# Estimates from a network trained on simulations for known or invented materials (not first-principles results)

According to ML-r2SCAN, the Pd3B/CdS (10-10) interface has a γ_int of 0.82 J/m2.